Neural-network predictions for known or invented materials.

In2GaFeGe2F12 [C2/m, monoclinic]
functional: ML-r2SCAN+rVV10
predicted band gap: 1.66 eV

BaSr3Mo4O4N8 [P1, triclinic]
functional: ML-r2SCANh
predicted band gap: 1.99 eV